Machine-learning estimates, not calculations

crystal  method  work of separation [J/m²]
F-43m BP(100) on Fm-3m Cs2SnCl6(100)  estimated r2SCAN+rVV10  0.2
tetragonal OsAl2 (001) deposited on titanium dioxide (100) (P42/mnm)  estimated r2SCAN+rVV10  1.74